Estimates, from a fitted model

For each compound: ML-estimated forbidden gap [eV]; ML-estimated melting point [kelvin]; ML-estimated hardness [GPa]; ML-estimated static dielectric constant
CsCe2AgSe4 | 1.65 1526 1.65 12.5
PbSe₀.₉₇S₀.₀₃ | 0.23 1325 0.51 255
Rb₂ZnGe₃Te₈ | 1.08 799 1.44 10.9
Ca₀.₇₉Sr₁.₂₁HgWO₆ | 3.13 1747 5.2 22.3
Eu₀.₆₉Ba₀.₃₁Cd₂As₂ | 0.72 1327 2.66 21.2
Er(AlS₂)₃ | 3.05 1459 3.43 13.1
Zn₂Bi₃ClO₆ | 2.79 1223 2.71 22.9
LiInTe2O6 | 4.12 1140 3.72 13.7